Estimates from a network trained on simulations for possibly hypothetical materials (not calculations)

We ran ML-r2SCAN+rVV10 on orthorhombic Mg3 O8 P2(010) (Cmce) and found that its E_vac − E_VBM is 6.73 eV.